Learned estimates of DFT results for materials that may not exist.

Task: estimate the ML-DFT-r2SCAN result for bismuth oxide (Bi$_{24}$O$_{37}$) [P1, No. 1].
Answer: E$_{CB2}$ − E$_{CB1}$ 0.2 eV

Task: estimate the ML-r²SCAN+rVV10 result for Ag2TeBr8 [P-1].
Answer: E$_{CB2}$ − E$_{CB1}$ 0.6 eV